Estimated by a model fitted to DFT

## zinc-blende GaAs [F-43m], Nb on Ga's site next to interstitial K
surrogate HSE results
binding energy (positive if they attract) (Fermi level at mid-gap): 0.18 eV

## w-AlN, pair made of Y substituting for Al and the O interstitial (Y_{Al}–Oᵢ)
ML-HSE results
binding energy (positive if they attract) (Y_Al(0) + O_i(-2) → Y_Al–O_i(-2)): 0.8 eV

## rutile GeO₂ [P4₂/mnm], pair made of Fe substituting for Ge and Ga substituting for Ge (Fe_{Ge}–Ga_{Ge})
ML-HSE results
remark: shallow levels aren't counted
transition level below conduction band (0/-1): 2.57 eV

## bixbyite In2O3 [Ia-3], Ba on In's site next to N on O's site
surrogate HSE results
binding energy (positive if they attract) (between neutral defects): 1.43 eV

## α-quartz SiO₂, pair made of Al substituting for Si and As substituting for O (Al_{Si}–As_{O})
estimated HSE results
remark: shallow levels aren't counted
transition level below conduction band (-1/-2): 2.35 eV

## zinc-blende GaP [F4̄3m], V_{Ga}-mediated Zr_{Ga} diffusion, q=-2
ML-r²SCAN results
migration barrier: 2.17 eV

## ordered Hf₀.₅Zr₀.₅O₂ [Pc], pair made of Ti substituting for Hf and Zn substituting for Hf (Ti_{Hf}–Zn_{Hf}), ordered alloy phase
surrogate HSE results
remark: shallow levels aren't counted
transition level above valence band (+1/0): 0.62 eV

## diamond cubic Si, pair made of Au at a substitutional site and Pt at a substitutional site (Au_{Si}–Pt_{Si})
ML-predicted HSE results
binding energy (positive if they attract) (Au_Si(-1) + Pt_Si(-1) → Au_Si–Pt_Si(-2)): 1.39 eV

## ZrO2 [P42/nmc], Pt migration by the interstitial mechanism, tetragonal, charge +2
estimated HSE results
migration barrier: 2.34 eV

## monoclinic Ga₂O₃, pair made of Cu substituting for Ga and a Ga monovacancy (Cu_{Ga}–V_{Ga})
ML-predicted HSE results
remark: shallow levels aren't counted
transition level above valence band (-2/-3): 2.23 eV

## cuprite Cu₂O [Pn3̄m], interstitial Mo diffusion, q=+2
estimated HSE results
migration barrier: 0.97 eV

## ZnGaInO₄ [P2/m], pair made of P substituting for O and the Be interstitial (P_{O}–Beᵢ), ordered alloy phase
estimated HSE results
binding energy (positive if they attract) (P_O(+3) + Be_i(+2) → P_O–Be_i(+5)): -1.37 eV

## C [Fd-3m], Mn on C's site next to Si on C's site
ML-estimated HSE results
binding energy (positive if they attract) (between neutral defects): -0.89 eV

## zinc-blende GaSb [F-43m], W on Ga's site next to a vacancy of Ga
ML-HSE results
remark: shallow levels aren't counted
transition level above valence band (0/-1): 0.14 eV

## HfO2 [Pca21], Si on Hf's site next to interstitial F
ML-predicted HSE results
remark: shallow levels aren't counted
transition level above valence band (+2/+1): 0.5 eV

## HfSiO₄ [I4₁/amd], pair made of Ag substituting for Hf and Y substituting for Si (Ag_{Hf}–Y_{Si})
ML-estimated HSE results
binding energy (positive if they attract) (Ag_Hf(-3) + Y_Si(-1) → Ag_Hf–Y_Si(-4)): -0.71 eV

## alpha-SnO [P4/nmm], pair made of Br substituting for O and Fe substituting for Sn (Br_{O}–Fe_{Sn})
ML-predicted HSE results
binding energy (positive if they attract) (Fermi level at the conduction band's bottom): 0.16 eV

## wurtzite ZnO, pair made of Ag substituting for Zn and a Zn monovacancy (Ag_{Zn}–V_{Zn})
estimated HSE results
remark: shallow levels aren't counted
transition level below conduction band (-1/-2): 1.31 eV

## sphalerite (ZnS), pair made of Na substituting for Zn and Si substituting for Zn (Na_{Zn}–Si_{Zn})
ML-predicted HSE results
binding energy (positive if they attract) (Na_Zn(-1) + Si_Zn(+2) → Na_Zn–Si_Zn(+1)): 1.04 eV

## cubic Sc₂O₃ [Ia3̄], pair made of Fe substituting for Sc and an O monovacancy (Fe_{Sc}–V_{O})
ML-HSE results
remark: shallow levels aren't counted
transition level above valence band (-2/-3): 5.47 eV

## 2H-WSe2 [P63/mmc], As on Se's site next to interstitial Co
ML-predicted HSE results
binding energy (positive if they attract) (between neutral defects): 1.69 eV

## wurtzite GaN [P6₃mc], interstitial Mn diffusion, q=+3
ML-r²SCAN results
migration barrier: 1.33 eV

## WS2 [P63/mmc], Nb migration by the interstitial mechanism, bulk 2H, charge +5
ML-estimated r²SCAN results
migration barrier: 1.38 eV

## zinc-blende InP [F4̄3m], pair made of Ba substituting for In and the H interstitial (Ba_{In}–Hᵢ)
surrogate HSE results
remark: shallow levels aren't counted
transition level above valence band (+1/0): 0.03 eV